Surrogate-model predictions

ML-estimated r2SCAN+rVV10 gives cubic TmAu (110) grown on orthorhombic CaAg (001) a work of separation of 1.71 J/m².
ML-estimated r2SCAN+rVV10 predicts that cubic LaZn (110) grown on monoclinic ZrS₃ (001) (remark: this method failed a lab check: work of separation) has a work of separation of 2.1 J/m².
ML-estimated r2SCAN+rVV10 predicts that cubic Si (100) grown on tetragonal AlInP₂ (001) [zincblende (100)] has a work of separation of 1.54 J/m².
ML-estimated r2SCAN+rVV10 gives cubic Laves phase ScNi₂ (110) grown on cubic RbCl (110) (remark: this method failed a lab check: work of separation) a work of separation of 0.8 J/m².
ML-estimated r2SCAN+rVV10 predicts that tetragonal VNi₃ (001) grown on tetragonal Sr₂TiO₄ (001) (remark: this method failed a lab check: work of separation) has a work of separation of 1.64 J/m².
ML-estimated r2SCAN+rVV10 gives trigonal CaCd₂As₂ (0001) grown on cubic GeTe (111) a work of separation of 0.65 J/m².
ML-estimated r2SCAN+rVV10 gives P42/mnm MnO2(110) on F-43m InP(100) a work of separation of 1.45 J/m².
ML-estimated r2SCAN+rVV10 gives Fm-3m NbN(100) on F-43m GaAs(110) (remark: this method failed a lab check: work of separation) a work of separation of 1.06 J/m².
ML-estimated r2SCAN+rVV10 gives tetragonal BaO₂ (001) grown on tetragonal BaSe₃ (001) a work of separation of 0.29 J/m².
ML-estimated r2SCAN+rVV10 gives C40 TaGe₂ (101̄0) grown on tetragonal Mn₂Au (110) a work of separation of 2.53 J/m².
ML-estimated r2SCAN+rVV10 predicts that cubic SrHg (111) grown on tetragonal Ta₂Ni (110) has a work of separation of 2.51 J/m².
ML-estimated r2SCAN+rVV10 gives Pm-3m NbRh3(110) on R-3m PdCoO2(01-12) a work of separation of 3.02 J/m².
ML-estimated r2SCAN+rVV10 gives CsCl-type PrHg (110) grown on cubic Mg₂Ge (110) (remark: this method failed a lab check: work of separation) a work of separation of 1.55 J/m².
ML-estimated r2SCAN+rVV10 predicts that monoclinic TiO (001) grown on hcp Os (0001) has a work of separation of 3.53 J/m².
ML-estimated r2SCAN+rVV10 predicts that tetragonal WSi₂ (001) grown on δ-Ni₂Si (100) has a work of separation of 4.5 J/m².
ML-estimated r2SCAN+rVV10 gives tetragonal Y₂BiO₂ (001) grown on rocksaline MgMoN₂ (101̄2) (remark: this method failed a lab check: work of separation) a work of separation of 2.46 J/m².